Compound & Method & Remark & Mass density [g/cm3] \\
\hline
(SnO$_2$)$_{0.487}$(ZrO$_2$)$_{0.386}$(ZnO)$_{0.112}$(Ga$_2$O$_3$)$_{0.015}$ glass & ML-r2SCAN+rVV10 & a learned potential made the glass & 6.02 \\